formula  space group  case  method  remark  result
orthorhombic NiSi(111) covered by orthorhombic GeS(100)  -  -  ML-r2SCAN+rVV10  this method failed a lab check  work of separation 1.49 J/m²
monoclinic SrCo4O8  C2/m  (110) facet, from the bulk band edges  ML-HSE06  -  ionization energy 6.51 eV
orthorhombic SrCaSi(100) covered by CsCl-type NdZn(111)  -  -  ML-r2SCAN+rVV10  this method failed a lab check  work of separation 1.48 J/m²
cubic AuAl3N4  P-43m  -  ML-r2SCAN  -  static dielectric constant 12.0
δ-NbN(100)/hexagonal MnTe(10-12) Schottky contact  -  -  ML-r2SCAN+rVV10 with HSE06 band edges  this method failed a lab check  electron barrier 0.48 eV
orthorhombic TcSn  Pnma  Tc/Sn site exchange, charge: 0  ML-r2SCAN  -  energy to exchange two nearby atoms 2.10 eV
amorphous Hf0.56Si0.34Al0.1O1.467N0.322  -  -  ML-r2SCAN+rVV10  a learned potential made the glass  Young's modulus 133 GPa
monoclinic MnTaTe4  P2/m  (011) facet  ML-r2SCAN  -  work function 4.92 eV
tetragonal Sr5Bi2O2  P4/mmm  (001) facet, from the bulk band edges  ML-HSE06  -  ionization energy 4.19 eV
amorphous Zn55Cu23La22 oxide  -  -  ML-r2SCAN+rVV10  a learned potential made the glass  density 5.84 g/cm³
amorphous Ga39Te35Se26  -  -  ML-r2SCAN+rVV10  a learned potential made the glass  Young's modulus 31.4 GPa
rhombohedral AgIn4  R-3  -  ML-r2SCAN  -  shear modulus 9.1 GPa